Machine-learning estimates, not calculations

Crystal  Symmetry  System  Functional  Remark  Result
rutile SnO2  -  nearest-neighbor pair of interstitial chromium and substitutional zinc on the tin sublattice  ML-HSE06  -  binding energy (positive if they attract) (between neutral defects) 5.65 eV
wurtzite GaN  -  nearest-neighbor pair of a Li interstitial and C replacing a Ga atom  estimated HSE06  -  energy released by the reaction C_Ga(+1) + Li_i(+1) + 2 e⁻ → C_Ga–Li_i(0) 0.95 eV
2H-AlN  -  Ge-on-Al substitution and substitutional Cl on the N site side by side  ML-estimated HSE06  -  binding energy with pair and constituents neutral 2.43 eV
HfZrO4  Pc  complex of substitutional aluminum on the zirconium sublattice and a fluorine atom at an interstitial site, an ordered alloy  surrogate HSE06  -  binding energy (positive if they attract) (Fermi level at the conduction band's bottom) 0.19 eV
alpha-quartz GeO2  -  Cl_O-W_Ge complex  estimated HSE06  -  complex binding energy for total charge +3 -1.29 eV
polar orthorhombic HfO2  -  Mn on Hf's site next to Sr on Hf's site  ML-HSE06  shallow levels aren't counted  -2/-3 charge-state transition energy above the VBM 2.49 eV
4H-SiC  -  Ca_i, q = +2  ML-predicted r2SCAN  -  migration energy 2.26 eV
c-Si  -  substitutional In dopant neighboring interstitial vanadium  surrogate HSE  -  binding energy for In_Si^{-} + vanadium_i^{2+} → (In_Si–vanadium_i)^{+} (energy cost of separating the pair) 1.12 eV
ZnTe  F-43m  F on the Te site next to a vacancy on the Zn site  ML-HSE06  -  association energy for F_Te(+1) + v_Zn(0) → F_Te–v_Zn(+1) 0.79 eV
beta-Si3N4  P63/m  substitutional Li on the Si sublattice next to interstitial Cr  ML-estimated HSE06  -  charge-neutral pair binding energy 6.64 eV
A-type La2O3  -  Cl at a site normally held by O next to an extra Cu atom between lattice sites  ML-HSE06  -  binding energy of the pair in charge state +4 0.03 eV
cuprite Cu2O  -  Si_Cu substitutional defect immediately neighbouring Cl occupying one O site  estimated HSE06  -  binding energy (positive if they attract) (Cl_O(0) + Si_Cu(+1) → Cl_O–Si_Cu(+1)) 0.08 eV
CuAu-I ordered InGaAs2  P-4m2  Mg occupying one In site paired with a single Fe atom replacing In at nearest-neighbour distance, an ordered alloy  ML-estimated HSE06  -  neutral binding energy 0.14 eV
InGaZnO4  P2/m  nearest-neighbor pair of a F interstitial and Nb on the Ga site, an ordered alloy  ML-HSE06  -  binding energy associated with Nb_Ga(+2) + F_i(0) → Nb_Ga–F_i(+2) 0.32 eV
β-Ga2O3  C2/m  Hf_Ga-N_i pair  estimated HSE06  shallow levels aren't counted  thermodynamic +1/0 level above the valence band 2.05 eV
periclase (MgO)  -  Sn at a Mg site beside P in place of one Mg atom  surrogate HSE06  -  binding energy (positive if they attract) (P_Mg(0) + Sn_Mg(0) → P_Mg–Sn_Mg(0)) 1.47 eV
wurtzite BeO  P63mc  La_Be-Ti_Be complex  ML-predicted HSE06  -  binding energy (positive if they attract) (La_Be(-1) + Ti_Be(-1) → La_Be–Ti_Be(-2)) 1.79 eV
germanium  -  Te at a site normally held by Ge in the first coordination shell of As substituting for Ge  estimated HSE06  -  binding energy with the Fermi level at mid-gap -0.46 eV
hafnon, HfSiO4  -  substitutional Sn on the Si site adjacent to the Al_Hf substitutional defect  surrogate HSE06  shallow levels aren't counted  0/-1 thermodynamic level (from VBM) 0.91 eV
ZrO2  P42/nmc  S_O–V_O complex, q = -2, tetragonal  ML-predicted r2SCAN  -  migration enthalpy 3.67 eV
cubic Y2O3  -  Sn occupying one Y site paired with the C_i defect at nearest-neighbour distance  ML-HSE06  -  binding energy (positive if they attract) (Fermi level at the conduction band's bottom) -0.04 eV
zinc-blende GaAs  -  Ge occupying one Ga site and the Se-on-As substitution on neighbouring sites  ML-HSE06  -  binding energy (positive if they attract) (Ge_Ga(+1) + Se_As(+1) + 2 e⁻ → Ge_Ga–Se_As(0)) 0.07 eV
bulk 2H-MoS2  -  S vacancy beside Sc in place of one Mo atom  ML-estimated HSE06  -  neutral complex dissociation energy 0.49 eV
SiO2  P3221  Se(O) diffusing via V(O) in the 0 charge state, α-quartz  estimated HSE06  -  kinetic barrier to long-range diffusion 5.16 eV